Estimates from a network trained on simulations (not first-principles results).

Compound	Symmetry	System	Theory	Remark	Result
monolayer GeS on IrTe2	-	-	ML-r²SCAN+rVV10	-	unrelaxed W_sep 0.34 J/m2
Ba6Zr3Ti3Sn3O22	P-1	-	ML-r²SCAN	-	m_h* 1.45 m_0
Ta3Ti2Mo3Ir3W (110)	P21/c	-	ML-GGA-PBEsol	-	work function 4.19 eV
LiBaAlF6	P21/c	-	ML-r²SCAN	-	electronic part of the relative permittivity (ε_el) 2.12
LaCuO3(01-12)/HfSi2(010) junction	-	-	ML-r²SCAN+rVV10	this method failed a lab check	interfacial work of separation 6.30 J/m2
NiCu2Ga4	C2/m	-	ML-r²SCAN	-	plasma frequency 6.67 eV
SrScSb	P4/nmm	(001) surface	ML-r²SCAN+rVV10	-	work function 2.19 eV
Ca42La2Ag7IrRh14	Immm	-	ML-r²SCAN	-	plasma frequency 1.88 eV
SiIr2O6	R-3m	-	ML-r²SCAN+rVV10	-	estimated electronic band gap 0.00 eV
Mn5Cr10Cu3Se12O12	P1	interstitial selenium diffusion, ion charge: -2, path: the easiest	ML-HSE06 on a learned potential's paths	-	barrier height for migration 0.53 eV
ScMg14Ag	P4/mmm	-	ML-GGA-PBEsol	-	shear modulus of elasticity 19.1 GPa
MgAg4HgGe2S8	R3m	(11-20) surface, from the bulk band edges	ML-HSE	-	ionization energy 6.24 eV
Y0.5La0.5LuO3/LaInO3 interface, (001) orientation, at the in-plane lattice constant of Sr0.5Pb0.5Sn0.75Ti0.25O3	-	-	an ML model of a dielectric-dependent hybrid+SOC	this method failed a lab check	valence band step from LaInO3 to La0.5Y0.5LuO3 0.30 eV
TiO2–ZrO2–La2O3 glass (47.1 mol% TiO2, 37.9 mol% ZrO2, 14.9 mol% La2O3)	-	-	ML-r²SCAN with HSE06's shift	a learned potential made the glass; this method failed a lab check	estimated optical band gap (Tauc) 4.44 eV
crystalline MoTaN2 gate electrode on a-SiO2	-	-	ML-r²SCAN	a learned potential made the glass	rigid work of separation 0.70 J/m2
chromium carbodiimide (Cr2(CN2)3)	R-3c	-	ML-r²SCANh	-	formation enthalpy -0.22 eV atom⁻¹